In place of calculations or measurements, all entries below give a machine-learned model's estimate of what the named method would yield. Some random noise has been added.

ML-r2SCAN+rVV10 puts the interfacial work of separation for a layer of Cu(111) on a substrate of MoO3(100) (molybdite structure) with 4.6e14 B atoms per square centimetre sandwiched between them (remark: this method failed a lab check: a work of adhesion's change between two substrates) at about 1.42 J/m².
The table lists the ML-r2SCAN+rVV10 film-substrate work of separation (including relaxation, with the impurity remaining on the surface where it is more stable) for the CuZn(110)-on-Ni2B(101) (CuAl2 structure) interface carrying B at an areal density of 9.4 nm^-2 (remark: this method has passed no lab check, and failed one on pairs that react) as 3.0 J/m2.
Applied to the Ir(111)/Al-ended 312 MAX-type Ti3AlC2(0001) stack with 7.0 atoms/nm² of B between the layers (remark: not checked against measurements), ML-r2SCAN gives the relaxed adhesion energy (work per area to split the interface, minimized over which surface keeps the impurity) as 3.82 J/m2.
With ML-r2SCAN+rVV10, the relaxed film-substrate work of separation for the NiAl(110)-on-CoSi2(111) (fluorite structure) interface carrying F at 13.3 atoms per nm² (remark: this method has passed no lab check, and failed one on pairs that react) is about 0.73 J/m².
Going by ML-r2SCAN, the film-substrate work of separation (including relaxation, with the impurity remaining on the surface where it is more stable) for rhombohedral trifluoride-type AlF3(01-12) coated with Pt(111), with 0.95 ML of F at the boundary (remark: not checked against measurements) should be 0.1 J/m2.
In the ML-r2SCAN+rVV10 description of TiN(001) in contact with rock salt-type TaN(001) across an interface containing 0.17 ML of B (remark: this method has passed no lab check, and failed one on pairs that react), the relaxed adhesion energy (work per area to split the interface, minimized over which surface keeps the impurity) is 2.92 J/m2.
The entry for Cd(0001) on FeSi-type CoSi(110) with 3.7 S atoms per square nanometre between them (remark: not checked against measurements) records the ML-r2SCAN relaxed separation work as about 0.6 J/m².
For a system consisting of a layer of Pd(001) on a substrate of X2 oxyorthosilicate-type Y2SiO5(-111) with Mn impurities at 5.3e14 cm⁻² sandwiched between them (remark: this method failed a lab check: a work of adhesion's change between two substrates), the ML-r2SCAN+rVV10 relaxed separation work is 1.8 J/m2.
If you need the film-substrate work of separation (including relaxation, with the impurity remaining on the surface where it is more stable) for the interface between NiAl(110) and VB(101) (CrB structure) containing P at a dose of 1.3e15 cm^-2 (remark: this method has passed no lab check, and failed one on pairs that react), ML-r2SCAN+rVV10 gives 1.16 J/m2.
Note that the ML-r2SCAN+rVV10 impurity-modified work of separation for the TiN(001)/TiSi-ended Ti5Si3(0001) (Mn5Si3 structure) stack with a sheet density of 1.3e15 O atoms per cm² between the layers (remark: this method has passed no lab check, and failed one on pairs that react) is about 1.5 J/m2.
Using ML-r2SCAN+rVV10, we find that the separation energy per unit area (after relaxation, impurity kept on the side that minimizes the energy) for the Ru(0001)/Hf-ended HfB2(0001) (aluminium diboride structure) interface with 1.3e15 C atoms per square centimetre (remark: this method has passed no lab check, and failed one on pairs that react) is 4.1 J/m2.
What does ML-r2SCAN give for the work of separation (relaxed, with the impurity staying on whichever surface gives the lower energy) of the W(110)/ζ-Fe2N-type V2C(111) boundary decorated with 7.8 atoms of B per square nanometre (remark: not checked against measurements)? about 5.08 J/m2.
For a system consisting of W2C(101) (ζ-Fe2N structure) coated with Zn(0001), with 5.9 atoms/nm² of B at the boundary (remark: not checked against measurements), the ML-r2SCAN film-substrate work of separation (including relaxation, with the impurity remaining on the surface where it is more stable) is 1.4 J/m².
Next is an overlayer of Fe(110) on Zr-ended aluminium diboride-type ZrB2(0001) with C at 13.5 atoms per nm² at the buried interface (remark: not checked against measurements), where ML-r2SCAN puts the work of separation at 5.2 J/m2.
